* La3 Mg1 Pd2 Si3 (P42/nmc, #137): ML-r2SCAN enthalpy of formation -0.85 eV per atom
* Cu3 S5 W1 (P3, #143): ML-r2SCAN+rVV10 enthalpy of formation -0.41 eV per atom
* Na2SrBr4 (Pnma): ML-r2SCAN enthalpy of formation -2.05 eV per atom
* As1 O8 Sb1 Y2 (P-421m, #113): ML-r2SCAN enthalpy of formation -2.48 eV per atom
* Cl20 Co2 I2 Pb1 Sc12 (Pc, #7): ML-r2SCAN+rVV10 enthalpy of formation -2.04 eV per atom
* Dy2 Fe1 Si2 (C2/m, #12): ML-r2SCAN enthalpy of formation -0.70 eV per atom
* Pt5 Zr3 (P4/mmm, #123): ML-r2SCAN enthalpy of formation -1.13 eV per atom
* Cu20 Y23 (P-3m1, #164): ML-r2SCAN enthalpy of formation -0.17 eV per atom